# Output of a DFT surrogate for materials that may not exist

[ML-r²SCAN] tetragonal Ti₄In₂C (space group #141), neutral v_C center, C-rich: ΔEf = 2.83 eV
[ML-r2SCAN+rVV10] LaAlO₃ (101̄4)/Zr (0001) interface (remark: this method failed a lab check): reversible work per unit area to separate the interface into two free surfaces = 2.13 J/m²
[ML-r2SCAN+rVV10] monoclinic B₂H₈CuMoN₂O₄ (space group #14): ΔEf = -1.00 eV per atom
[ML-r2SCAN+U+rVV10] Li5VCl8 (space group Cmmm), (001) surface: specific surface energy = 0.30 J/m²
[ML-r2SCAN+rVV10] baddeleyite-structured ZrO₂ (1̄11)/CuAu (101) interface (remark: this method failed a lab check): reversible work per unit area to separate the interface into two free surfaces = 0.89 J/m²
[ML-HSE] rhombohedral Li₄OsH₆ (space group #167): predicted band gap = 3.88 eV
[ML-r2SCAN+U] monoclinic K₂MnP₂W₂O₁₁ (space group #11): B0 = 70 GPa
[ML-r2SCAN+rVV10] Bi₂GeTe₄ (0001) with a Cs₂PtC₂ (112̄0) overlayer (remark: this method failed a lab check): work per unit area to separate the interface into two free surfaces = 0.37 J/m²
[ML-r2SCAN+U] monoclinic TiWO₄ (space group #12), tungsten–titanium anti-site defect pair, charge: 0: formation energy of a close antisite pair = -0.13 eV
[ML-r²SCAN] Pb6CdTeO10 (space group C2221): electron effective mass m* = 0.77 m_0
[ML-r²SCAN] hexagonal Sc₃O (112̄2) (space group #180): work function φ = 3.19 eV
[ML-HSE] monoclinic Ag₃CrF₆ (201̄) (space group #15), from the bulk band edges: ionization potential (IP) = 7.35 eV
[ML-r2SCAN+rVV10 with HSE06 band edges] P-3m1 MgBr2(0001) on I41/amd ScVO4(101): hole barrier from MgBr₂ into ScVO₄ = -0.64 eV
[ML-r²SCAN] a-In₃₅O₆₅ (at.%) (remark: a learned potential made the glass): DC dielectric constant = 15.7
[ML-r2SCAN with HSE06 band edges] interface between YCu₅ and c-BN (001) (remark: this method failed a lab check): Schottky barrier height for electrons = 3.54 eV
[ML-HSE] NdNbO4 (space group C2/c): high-frequency relative permittivity = 4.20
[ML-HSE] triclinic PoH₂C₄SeO₆ (space group #2): predicted band gap = 2.91 eV
[ML-r²SCAN] PaOs2 (space group Fd-3m), (111) surface: work function φ = 3.11 eV
[ML-r²SCAN] orthorhombic ZnTeO₄ (space group #60), at 300 K: lattice thermal conductivity κ_pure of isotopically pure material = 4.3 W/mK
[ML-r2SCAN+rVV10] monoclinic K₂UBi₃Pb₃AuS₁₁ (space group #12): electron effective mass m* = 4.6 m_0
[ML-r²SCAN] amorphous SiO2/HfO2 with an oxide layer of 75% Y and 25% Ta (remark: a learned potential made the glass; this method failed a lab check; the HfO2 is largely crystalline): threshold voltage shift ΔVth = -0.284 V
[ML-r2SCAN+rVV10] a-Hf₀.₆₃Al₀.₃₇O₀.₇₁N₀.₇₄ (remark: a learned potential made the glass): density ρ = 8.01 g cm⁻³
[an ML model of a dielectric-dependent hybrid with spin–orbit coupling] BiScO3/CaSnO3 on KTaO3(001) (remark: this method failed a lab check): hole barrier from BiScO₃ into CaSnO₃ = 1.59 eV
[ML-r2SCAN+rVV10, quasi-harmonic to first order] Y2BeGeTe (space group P-6m2): αV/3 at 300 K (r2SCAN) = 10.1 ×10⁻⁶ K⁻¹